Surrogate-model predictions

polar orthorhombic HfO2 (Pca21), Lu_Hf-Ta_Hf complex by ML-estimated HSE06 => neutral complex dissociation energy 4.35 eV